* YAg8In3 (P3m1), (11-20) face: ML-r²SCAN vacuum work function 4.18 eV
* HfTa2Sc3 (Immm), (103) face: ML-r²SCAN vacuum work function 3.52 eV
* Fe3Ta (Fm-3m), (210) face: ML-r²SCAN vacuum work function 4.14 eV
* La3SbAs2 (Immm), (101) face: ML-r²SCAN+rVV10 vacuum work function 3.34 eV
* Ni7Si (Fm-3m), (111) face: ML-r²SCAN vacuum work function 4.96 eV
* Mn4Sb11 (P-1), (10-1) surface: ML-r²SCAN vacuum work function 4.51 eV
* BeAl3 (I4/mmm), (116) face: ML-r²SCAN vacuum work function 4.19 eV
* HfZr3S2N2 (P6_3/mmc), (10-10) face: ML-r²SCAN+rVV10 vacuum work function 3.44 eV
* Nb2MnNi9 (P4/mmm), (100) face: ML-r²SCAN vacuum work function 4.44 eV
* ThTa2Al4Pt2 (Cmcm), (010) face: ML-r²SCAN vacuum work function 3.63 eV
* ZrNiFe (Imma), (001) face: ML-r²SCAN vacuum work function 3.93 eV
* Lu2CoRh3 (R-3m), (01-12) face: ML-r²SCAN vacuum work function 3.79 eV